Output of a DFT surrogate for materials that may not exist (not calculations)

Calculations on the junction between Ga0.375In0.625Sb and GaAs, coherently strained to (001)-oriented Al0.5Ga0.5Sb with ML-HSE06 + SOC (remark: this method failed a lab check) yield an E_c(GaAs) - E_c(In0.625Ga0.375Sb) of -0.6 eV.
Calculations on Ba3H8 (P-31m) with ML-HSE06 yield a predicted band-gap energy of 2.7 eV.